Rough figures, taken from calculations and perturbed at random

monoclinic ZrO2 [P21/c], N on O's site next to Sc on Zr's site
functional: approximate HSE06
remark: N_O–Sc_Zr(+4) may not be converged; the host may rearrange around N_O–Sc_Zr(+3)
transition level above valence band (+4/+3): 1.6 eV